Bi$_{2}$PbO$_{4}$(10-1) [P2] / ML-r2SCAN / surface energy: 0.2 J/m²
Re3Ge [Pm-3n], (310) surface / ML-r2SCAN / surface energy: 2.1 J/m²
ZrCeC$_{2}$(101) [P4/mmm] / ML-PBEsol / surface energy: 1.5 J/m²
ZnBe4O5 [P21], (001) surface / ML-r2SCAN+rVV10 / surface energy: 1.5 J/m²
RhFe$_{2}$Ga$_{5}$Al$_{4}$Hf$_{2}$(11-26) [R3m] / ML-r2SCAN / surface energy: 1.5 J/m²
Al$_{3}$CoHf$_{2}$(31-2) [Cm] / ML-r2SCAN / surface energy: 1.9 J/m²
SrScAlTiO6 [R3], (2-1-16) surface / ML-r2SCAN / surface energy: 1.4 J/m²
Li3MnAl3O7 [Cm], (010) surface / ML-r2SCAN+U+rVV10 / surface energy: 1.6 J/m²
Tl$_{5}$Cu$_{5}$O$_{12}$(11-1) [C2/m] / ML-r2SCAN+U / surface energy: 0.7 J/m²
ReHfO(001) [P2$_{1}$/c] / ML-r2SCAN / surface energy: 1.7 J/m²
BaHf6Tc4Bi2 [P4/mmm], (001) surface / ML-r2SCAN / surface energy: 0.3 J/m²
Cr$_{4}$AlAgSe$_{8}$(311) [F-43m] / ML-r2SCAN / surface energy: 0.7 J/m²